Learned estimates of DFT results for materials that may not exist

According to ML-r²SCAN, BaNiRhSb2 (I-4m2, no. 119) has a reflectance at 450 nm of 35.0 %.
According to ML-r²SCAN, B2CuNi3 (C2/m, no. 12) has an interband contribution to ε2 at 1.25 eV of 27.9.